formula & space group & method & plasma frequency [eV] \\
\hline
ScGaSi7Ir6 & C2/c & ML-r²SCAN & 2.4 \\
V5Fe3Ir5Pt & P3m1 & ML-r²SCAN & 2.8 \\
Zr3Ir2AgAl3 & Pmmm & ML-r²SCAN & 3.7 \\
Cu$_2$LaBaO$_5$ & P4/mmm & ML-r²SCAN & 1.9 \\